Surrogate-model predictions

We ran ML-predicted r²SCAN+rVV10 on Ti<sub>2</sub>AlN(0001) (P6<sub>3</sub>/mmc) with a Zr<sub>5</sub>Si<sub>3</sub>(0001) (P6<sub>3</sub>/mcm) overlayer and found that its work of separation W<sub>sep</sub> is 4.26 J m-2.

When P-3m1 La2O3(0001) on I-42d CdSiAs2(110) is calculated with ML-predicted r²SCAN+rVV10, the work of separation W<sub>sep</sub> is 0.71 J m-2.

When P63/mmc Ti2AlN(0001) on Fdd2 Y3Ge5(010) is calculated with ML-predicted r²SCAN+rVV10, the work of separation W<sub>sep</sub> is 3.11 J m-2.

When HfGe<sub>2</sub>(001) (Cmcm) with a NbIr<sub>3</sub>(100) (Pm-3m) overlayer is calculated with ML-predicted r²SCAN+rVV10, the work of separation W<sub>sep</sub> is 4.54 J m-2.

We ran ML-predicted r²SCAN+rVV10 on SnS(100) (Pnma) with a Fe<sub>3</sub>Al<sub>2</sub>Si<sub>4</sub>(001) (Cmcm) overlayer (remark: this method failed a lab check: work of separation) and found that its work of separation W<sub>sep</sub> is 1.43 J m-2.

We ran ML-predicted r²SCAN+rVV10 on NiAl(110) (Pm-3m) with a Co<sub>2</sub>MnSi(111) (Fm-3m) overlayer and found that its work of separation W<sub>sep</sub> is 3.35 J m-2.

We ran ML-predicted r²SCAN+rVV10 on Na(110) (Im-3m) with a PrB<sub>6</sub>(111) (Pm-3m) overlayer and found that its work of separation W<sub>sep</sub> is 0.9 J m-2.

We ran ML-predicted r²SCAN+rVV10 on MgSe<sub>2</sub>(100) (Pa-3) with a NdSF(001) (P4/nmm) overlayer and found that its work of separation W<sub>sep</sub> is 0.6 J m-2.

We ran ML-predicted r²SCAN+rVV10 on the Cu<sub>3</sub>Au(111)/LiCl(001) interface (remark: this method failed a lab check: a work of adhesion's change between two substrates) and found that its work of separation W<sub>sep</sub> is 0.38 J m-2.

We ran ML-predicted r²SCAN+rVV10 on Pm-3m YMg(100) on P-43m Cu3TaSe4(100) (remark: this method failed a lab check: work of separation) and found that its work of separation W<sub>sep</sub> is 2.06 J m-2.

When Fe(100) (Im-3m) with a Ti<sub>4</sub>O<sub>5</sub>(100) (I4/m) overlayer is calculated with ML-predicted r²SCAN+rVV10, the work of separation W<sub>sep</sub> is 3.58 J m-2.

When YbSi<sub>2</sub>(11-20) (P6/mmm) with a Ti<sub>2</sub>AlC(0001) (P6<sub>3</sub>/mmc) overlayer is calculated with ML-predicted r²SCAN+rVV10, the work of separation W<sub>sep</sub> is 3.25 J m-2.

We ran ML-predicted r²SCAN+rVV10 on MgAs<sub>4</sub>(100) (P4<sub>1</sub>2<sub>1</sub>2) with a RuB<sub>2</sub>(001) (Pmmn) overlayer (remark: this method failed a lab check: work of separation) and found that its work of separation W<sub>sep</sub> is 2.02 J m-2.

When Mg(0001) on WSi2(110) (molybdenum disilicide structure) is calculated with ML-predicted r²SCAN+rVV10 (remark: this method has passed no lab check, and failed one on pairs that react), the work of separation W<sub>sep</sub> is 2.1 J m-2.